compound	theory	remark	ideal work of separation (W_sep) [J/m^2]
Ga(010) on LaAlO3(10−14) (rhombohedral perovskite structure)	ML-r2SCAN+rVV10	this method failed a lab check	1.0
Sn(100)/Ti-ended Ti2AlN(0001) (211 MAX structure)	ML-r2SCAN+rVV10	this method failed a lab check	3.4
Ir(001)/Sr-ended SrMoO3(001) (cubic perovskite structure)	ML-r2SCAN+rVV10	this method failed a lab check	2.0
Nb(110)/VN(110) (rock salt structure)	ML-r2SCAN+rVV10	this method failed a lab check	4.4
Bi(0001)/RuB2(210) (ruthenium diboride structure)	ML-r2SCAN+rVV10	this method failed a lab check	1.2
Al3Sc(111)/NbC(110) (rock salt structure)	ML-r2SCAN+rVV10	this method failed a lab check	3.6
Pt(001)/CaO(001) (rock salt structure)	ML-r2SCAN+rVV10	this method failed a lab check	1.3
Sb(0001)/Ti2N(101) (anti-rutile structure)	ML-r2SCAN+rVV10	this method failed a lab check	1.9
Ag(111)/YOF(0001) (rhombohedral oxyfluoride structure)	ML-r2SCAN+rVV10	this method failed a lab check	0.4
CuAu(101)/LaPO4(010) (monazite structure)	ML-r2SCAN+rVV10	this method failed a lab check	0.6
NiAl(110)/ZnGa2O4(001) (spinel structure)	ML-r2SCAN+rVV10	this method failed a lab check	1.3
Mg(0001) on NiSi2(110) (fluorite structure)	ML-r2SCAN+rVV10	this method failed a lab check	1.9